Machine-learning estimates, not calculations

1. α-aluminum oxide, Fe-Cl pair (Fe_{i}–Cl_{O}): surrogate HSE06 (remark: shallow levels aren't counted) trap level Et − Ev (+/−) 7.57 eV
2. monoclinic hafnia, Co-Ta pair (Co_{i}–Ta_{Hf}): estimated HSE06 (remark: shallow levels aren't counted) acceptor ionization energy (0/−) 5 eV
3. wurtzite aluminum nitride (P63mc), N-Cl pair (N_{i}–Cl_{N}): ML-estimated HSE06 (remark: shallow levels aren't counted) trap level Et − Ev (−/2−) 5.52 eV
4. beta-gallium(III) oxide, Cr-B pair (Cr_{i}–B_{Ga}): surrogate HSE06 (remark: shallow levels aren't counted) trap level Et − Ev (+/0) 3.8 eV
5. ZB gallium arsenide, F-Ca pair (F_{As}–Ca_{Ga}): surrogate HSE06 (remark: shallow levels aren't counted) trap level Et − Ev (+/−) 0.96 eV
6. wurtzite GaN (P63mc), Si on Ga's site next to Ti on Ga's site: ML-predicted HSE06 (remark: shallow levels aren't counted) trap level Et − Ev (2+/+) 2.35 eV
7. HZO (Pc), Mg-Cu pair (Mg_{Hf}–Cu_{Zr}), ordered alloy: ML-estimated HSE06 (remark: shallow levels aren't counted) trap level Et − Ev (3−/4−) 2.2 eV
8. IGZO (P2/m), Sr-Ge pair (Sr_{Ga}–Ge_{Zn}), ordered alloy: estimated HSE06 (remark: shallow levels aren't counted) trap level Et − Ev (2+/+) 0.16 eV
9. 4H-SiC (P63mc), vacancy of C next to interstitial Co: estimated HSE06 (remark: shallow levels aren't counted) trap level Et − Ev (+/0) 1.73 eV